C₈H₆F₃NO (space group P-1, No. 2), S replacing F (SF) by ML-DD-RSH-CAM (remark: further charges may be stable) → (-/0) defect level above the top of the valence band 3.39 eV
bismuth calcium oxide Bi₄CaO₉ (space group P2/c, No. 13) by ML-r2SCAN → electron band mass 1.20 mₑ
Sr₂BN₂Cl (space group P2₁/m, No. 11) by ML-DD-r2SCANH with spin-orbit coupling → predicted Eg 4.96 eV
ScSiSb (space group P4/nmm, No. 129), interstitial Si (Siᵢ) diffusion, path: the easiest by ML-r2SCAN on a learned potential's paths → migration barrier 0.43 eV
Sr-Cu-Al compound SrCu₃Al₅ (space group Pnma, No. 62) by ML-r2SCAN, from the Fermi surface → average plasma frequency 3.96 eV
Sr2Pb2YCu3O8 (space group Pmna), (010) surface, from the bulk band edges by ML-r2SCAN → ionization potential (IP) 4.35 eV
CuZr2(AsO4)3 (space group R-3c) by ML-r2SCAN+U → mh* 20.5 mₑ
CaₓPb₁₋ₓTiO₃ (x = 0.5)/YScO₃ heterostructure, coherently strained to (001)-oriented NdScO₃ by an ML model of a dielectric-dependent hybrid + SOC (remark: this method failed a lab check) → conduction band offset ΔEc (positive if lower in Ca₀.₅Pb₀.₅TiO₃) 2.98 eV
amorphous gallium-lanthanum-cobalt-boron (46 at.% Ga, 16 at.% La, 12 at.% Co and 26 at.% B) by ML-r2SCAN (remark: a learned potential made the glass) → energy of formation from the elements -0.23 eV atom⁻¹
lanthanum manganese rhodium oxide LaMn₃Rh₄O₁₂ (space group P-3m1, No. 164) by ML-r2SCAN+U → predicted Eg 0.45 eV
Pb₃Be/SiO₂ interface by ML-r2SCAN (remark: a learned potential made the glass; this method failed a lab check) → metal gate effective work function 3.88 eV
Ca-Ag compound Ca₅Ag₃ (space group I4/mcm, No. 140), interstitial Ag (Agᵢ) diffusion, path: the easiest by ML-r2SCAN on a learned potential's paths → migration barrier 0.31 eV